Predictions of a model fitted to DFT for possibly hypothetical materials:

With ML-HSE, we obtain for AmAgH6 (R-3m) a predicted band gap of 0.13 eV.
With ML-r²SCAN, we obtain for K2Pt(PO2)4Cl2 (P21/c) a hole mass of 4.8 m_e.
Calculations on the (010) face of RuZn5 (Cmmm) with ML-r²SCAN yield a surface energy of 1.15 J/m².
Calculations on amorphous As59Sr26Y15 oxide with ML-r²SCAN (remark: a learned potential made the glass) yield a formation energy of -2.53 eV/atom.
With ML-r²SCAN, we obtain for ScNi2As2 (P4/nmm) a formation energy of -0.68 eV per atom.
Calculations on the (10-10) face of Sr3Lu3Ge2TaO14 (P321) (from the bulk band edges) with ML-HSE yield an ionization potential of 7.60 eV.
Calculations on EuBSe3 (R-3c) with ML-r²SCAN yield a predicted band gap of 0.00 eV.
Calculations on the (30-1) face of Pt6Ga8Ge (C2) with ML-r²SCAN yield a surface energy of 1.08 J/m².
With ML-r²SCAN with HSE06's shift, we obtain for glassy Bi23Se43Te34 (remark: a learned potential made the glass; this method failed a lab check) a predicted Tauc gap of 0.93 eV.
With ML-r²SCAN, we obtain for the (0001) face of Bi6SbO12 (R-3) a work function of 5.71 eV.
With ML-r²SCAN, we obtain for the (0001) surface of NiHf2Te2 (P-3m1) a work function of 4.84 eV.
With ML-r²SCAN+rVV10, we obtain for AgBiCl4 (C2/c) (calculated at 300 K) an isotopically pure lattice thermal conductivity of 0.51 W/(m K).
With ML-HSE, we obtain for Tl2TiS4 (Pbca) a predicted band gap of 1.83 eV.
Calculations on CaSn0.5Ti0.5O3/Ba0.5Pb0.5HfO3 on KTa0.5Sb0.5O3(001) with an ML model of a dielectric-dependent hybrid with spin–orbit coupling (remark: this method failed a lab check) yield a hole barrier from the first layer into the second of -0.94 eV.
Calculations on the (102) face of Tl2MoSe4 (I-4) (from the bulk band edges) with ML-r²SCAN yield an ionization potential of 5.45 eV.
With ML-HSE06 with spin–orbit coupling, we obtain for an AlxGa1−xN (x = 0.4375)/In0.0625Al0.6875Ga0.25N heterostructure on GaN(0001) (remark: this method failed a lab check) a hole barrier from the first layer into the second of 0.10 eV.
Calculations on the H-terminated diamond (110)–Pd interface with ML-r²SCAN with HSE06 band edges (remark: this method failed a lab check) yield an electron barrier of 4.89 eV.
With ML-PBEsol+U, we obtain for K2Pd3US6 (Fmmm) a static dielectric constant of 14.3.
With ML-r²SCAN, we obtain for a dilute Ge impurity in fcc gold a heat of solution from its element of 0.65 eV.
With ML-r²SCAN, we obtain for ZnBi6O4(PO4)4 (P-1) a shear modulus of 39.4 GPa.
Calculations on Li3Al3Sb2Te2Br2 (P-4m2) with ML-HSE yield a predicted band gap of 2.14 eV.
With ML-r²SCAN, we obtain for SrZnF4 (P21/c) a static dielectric constant of 9.8.
Calculations on Fe3Cu2ZnMg4 (Pmmm) with ML-r²SCAN yield a bulk modulus of 84 GPa.
With ML-HSE, we obtain for RhTaO4 (I41md) an electronic permittivity of 6.12.
Calculations on a dilute Pt impurity in body-centered cubic molybdenum with ML-r²SCAN yield a heat of solution from its element of 0.33 eV.
With ML-r²SCAN+rVV10, we obtain for a pair of Cl_O and O_Cl antisite defects in VOCl3 (P21/c) (charge: 0) an energy to exchange two nearby atoms of 1.68 eV.
With ML-HSE, we obtain for RbCsPdTeO5 (C2/m) a predicted band gap of 3.63 eV.
Calculations on Ba3SrTe4O16 (P-1) with ML-r²SCAN yield a static dielectric constant of 11.4.
With ML-HSE06+D3, we obtain for Zn2BiO2N (Cmc21) a predicted band gap of 2.70 eV.
Calculations on the (110) face of Co5AuS8 (F-43m) with ML-r²SCAN+rVV10 yield a surface energy of 1.10 J/m².
With ML-r²SCAN+rVV10, we obtain for Hf(0001) on Ta2O5(110) (B-type pentoxide structure) (remark: this method failed a lab check) a work of separation of 2.51 J/m².
With ML-HSE, we obtain for the (110) face of CaFeOSe (Cmc21) (from the bulk band edges) an ionization potential of 5.04 eV.